Values estimated by a neural network for possibly hypothetical materials.

ML-r²SCAN run on Hf2V2Cr2O (Cmc21) finished: spin polarization P of the electric current = 0 %
ML-r²SCAN run on AcCo4Si (P-6m2) finished: spin polarization P of the electric current = 47 %
ML-r²SCAN+U run on BaLa3ScFeCo4Te15 (P63/mmc) finished: spin polarization P of the electric current = 31 %
ML-r²SCAN+rVV10 run on Sc2Ni2Rh (R-3m) finished: spin polarization P of the electric current = 4 %
ML-r²SCAN run on URh4Pt (F-43m) finished: spin polarization P of the electric current = -11 %
ML-r²SCAN run on MgCo14Os2Pd8Pt2 (P-1) finished: spin polarization P of the electric current = 48 %
ML-r²SCAN run on Hf4RhCu (R-3) finished: spin polarization P of the electric current = -1 %
ML-r²SCAN+rVV10 run on Y4CoNi3 (Cmcm) finished: spin polarization P of the electric current = 14 %
ML-r²SCAN run on ZrCr4Se8 (R3m) finished: spin polarization P of the electric current = 96 %
ML-r²SCAN run on Nb3WMn8 (P3m1) finished: spin polarization P of the electric current = -4 %
ML-r²SCAN+U run on MgEu2Cu2O6 (C2/c) finished: spin polarization P of the electric current = 100 %
ML-r²SCAN run on CrCo5 (P-62m) finished: spin polarization P of the electric current = 10 %
ML-r²SCAN+rVV10 run on PuCl (R-3m) finished: spin polarization P of the electric current = 23 %
ML-r²SCAN run on MgIr5 (P6/mmm) finished: spin polarization P of the electric current = 4 %
ML-r²SCAN run on Mg15Mn (P-6m2) finished: spin polarization P of the electric current = 19 %
ML-r²SCAN run on ZrPd8Cu2 (P1) finished: spin polarization P of the electric current = 8 %
ML-r²SCAN run on PrY9Zn5CoAu6 (P4/mmm) (remark: 4f moments left out) finished: spin polarization P of the electric current = 3 %
ML-r²SCAN run on Co5Ta4Hf2 (P42/m) finished: spin polarization P of the electric current = 13 %
ML-r²SCAN run on Ti3Li3Ir2 (Pmm2) finished: spin polarization P of the electric current = 1 %
ML-r²SCAN run on CaMn3Cu2 (P6/mmm) finished: spin polarization P of the electric current = 29 %
ML-r²SCAN+rVV10 run on Cs2U2ScS6 (C2/m) finished: spin polarization P of the electric current = 100 %
ML-r²SCAN run on GdHf12Si6 (R-3m) finished: spin polarization P of the electric current = -6 %
ML-r²SCAN run on UCoAs (P-62m) finished: spin polarization P of the electric current = 2 %
ML-r²SCAN run on Ni2RhCu (I4/mmm) finished: spin polarization P of the electric current = 37 %